Properties predicted by machine learning for known or invented materials (not simulated directly):

With ML-HSE06, we obtain for KGeICl2 [P21/m, #11] an estimated band gap of 3.06 eV. With ML-HSE06, we obtain for CuCa(SO4)2 [P21/c, #14] an estimated band gap of 4.15 eV. Calculations on Pt8HfSi7O32 [I-4, #82] with ML-PBE0 yield an estimated band gap of 4.12 eV. Calculations on P12H8O4Pb [Pnnm, #58] with ML-HSE06 yield an estimated band gap of 3.31 eV. With ML-HSE06, we obtain for LaAlBr6 [P-1] an estimated band gap of 4.60 eV. With ML-HSE06, we obtain for C16H12FNO3 [P-1, #2] an estimated band gap of 3.38 eV. Calculations on Ba(OH)N·2H2O [P4/nmm, #129] with ML-HSE06 yield an estimated band gap of 5.42 eV. Calculations on TiMnIr2 [Fm-3m, #225] with ML-HSE06 yield an estimated band gap of 0.00 eV. With ML-HSE06, we obtain for Mo2Ge4Bi2O13 [P1, #1] an estimated band gap of 1.89 eV. With ML-HSE06, we obtain for Y3Zr6Al15Zn2Fe3 [F-43m] an estimated band gap of 0.00 eV. Calculations on SrIn2SnN4 [P-1, #2] with ML-DD-r2SCANH with spin-orbit coupling yield an estimated band gap of 1.59 eV. Calculations on Cs3La2ThS6 [C2/m, #12] with ML-HSE06 yield an estimated band gap of 0.00 eV. With ML-HSE06, we obtain for TiTa7Si8O32 [I-42m, #121] an estimated band gap of 1.37 eV. Calculations on Cs2ZrSe3 [Cmcm] with ML-HSE06 yield an estimated band gap of 2.19 eV. With ML-HSE06+D3, we obtain for Ca3Ag6Se3S4O2 [P3, #143] an estimated band gap of 0.00 eV. With ML-DD-r2SCANH with spin-orbit coupling, we obtain for BaLaEuBiO6 [Cc] an estimated band gap of 1.32 eV. With ML-G0W0 with spin-orbit coupling, we obtain for Ge5TeO4 [Cm] an estimated band gap of 1.71 eV. Calculations on InScN2 [R-3m, #166] with ML-HSE06 yield an estimated band gap of 2.69 eV. With ML-HSEsol, we obtain for MgCd3Ge4P8 [P1, #1] an estimated band gap of 1.94 eV. Calculations on YNaBi [P63mc, #186] with ML-HSE06 yield an estimated band gap of 0.00 eV. With ML-HSE06, we obtain for HfZrNi2F12 [R-3, #148] an estimated band gap of 6.52 eV. With ML-HSE06, we obtain for MgRe2N4 [Imm2, #44] an estimated band gap of 0.56 eV. Calculations on KLu2Fe2Se6 [P21/m] with ML-HSE06 yield an estimated band gap of 1.36 eV. With ML-HSE06, we obtain for Y2NCl3 [P-1, #2] an estimated band gap of 4.54 eV.